Typical value at room temperature, ML-estimated formation enthalpy of Sr5Be2Ir3F26: -3.13 eV/atom
Quick answer: K3GaAs2 has a room-temperature ML-estimated average volume per atom of 32.1 Å³ per atom.
Sr2SmTaO6 [Fm-3m]    ML-estimated thermal conductivity κ    2.20 W/(m K)
At room temperature the ML-estimated heat of formation of W2C3 is approximately -0.16 eV/atom.